Learned estimates of DFT results for real and hypothetical materials (not simulated directly)

HfGe2N4 [I-4m2] was studied in ML-HSE06, where its predicted band gap Eg equals 2.86 eV. Within ML-r2SCAN with HSE06 band edges, N at the O position (N_O) in magnesium titanate (MgTiO3) [R3c] (remark: further charges may be stable) is found to have an acceptor level (0/-) above Ev of 2.20 eV. Within ML-HSE06, a Ba interstitial (Ba_i) in barium tetraborate (BaB4O7) [Pmn21] (remark: further charges may be stable) is found to have a donor level (+/0) above Ev of 5.33 eV. Within ML-r²SCAN, Ba4HfTi3O12 (barium hafnium titanium oxide) [R3m] is found to have a ΔEf of -3.47 eV per atom. Dy2O2Se [P-3m1] was studied in ML-r²SCAN, where its isotopically pure average lattice thermal conductivity at 300 K (r2SCAN, BTE) equals 15.6 W m-1 K-1. Within ML-r2SCAN+rVV10 with HSE06 band edges, orthorhombic Zn2SnO4(010) [spinel (110)]/cubic InP(100) is found to have a VBM of the film relative to the substrate of -1.57 eV. ML SnO in contact with TaSe2 was studied in ML-r2SCAN+rVV10, where its unrelaxed work of adhesion equals 0.25 J m-2. The (103) facet of Sc4MgRh5 intermetallic [P4/mmm] was studied in ML-r²SCAN, where its work function Φ equals 3.84 eV. Ca2RhO4 [I4/mmm] was studied in ML-r²SCAN, where its elastic shear modulus equals 71 GPa. A neutral O-site vacancy (V_O) in SnCr2O8 (tin chromium oxide) [P-3m1] (O-rich) was studied in ML-r²SCAN, where its E_f equals 2.84 eV. The (010) surface of CoTa9 [Cmcm] was studied in ML-RPBE, where its E_ads(N) from RPBE equals -2.45 eV. Within ML-r²SCAN, AlAuSi (aluminum gold silicide) [P213] is found to have a predicted band gap Eg of 0.00 eV. a GdB2/AlGaSb2(001) Schottky junction was studied in ML-r²SCAN, where its interface energy equals 0.45 J m-2. Within ML-r2SCAN+rVV10, La5ZnSe4 (lanthanum zinc selenide) [I4/mmm] is found to have a predicted band gap Eg of 0.00 eV. Within an ML model of the study of a defect (r2SCAN+rVV10, against HSE06's band edges), K at the Ra position (K_Ra) in radium telluride (RaTe) [P63mc] (remark: further charges may be stable) is found to have a defect formation energy at mid-gap under the most favorable growth conditions of 0.13 eV. Mo49Ga24Al18Zr9 metallic glass was studied in ML-r²SCAN (remark: a learned potential made the glass; the modulus is about 15% above a fully relaxed glass's), where its elastic modulus equals 147 GPa. C and N on each other's sites in C15H18N2O3 [P-1] (charge: 0) was studied in ML-r²SCAN, where its formation energy of a close antisite pair equals 1.16 eV. Al2PbO5 (aluminum lead oxide) [Cmcm] was studied in ML-r2SCAN+rVV10, where its elastic shear modulus equals 69 GPa. Within ML-r²SCAN, Ga10Nb13Hf3Ge8C6 [P4mm] is found to have an elastic shear modulus of 106 GPa. ML h-BN in contact with ZrTe2 was studied in ML-r2SCAN+rVV10 with HSE06 band edges (remark: this method failed a lab check), where its barrier height ΦBn equals 3.85 eV. Ni69Au17B8P6 metallic glass was studied in ML-r²SCAN (remark: a learned potential made the glass), where its E_form equals -0.01 eV per atom. Within ML-HSE06, NaCaYF6 (sodium calcium yttrium fluoride) [P-31c] is found to have a predicted band gap Eg of 9.45 eV. R-3m KErS2(10-14) on F-43m CdTe(110) was studied in ML-r2SCAN+rVV10 with HSE06 band edges (remark: 4f levels left out), where its VBM of the film relative to the substrate equals -0.83 eV. Within ML-r²SCAN, a TiGa3/GaSb(110) Schottky junction is found to have an interface energy of 1.09 J m-2.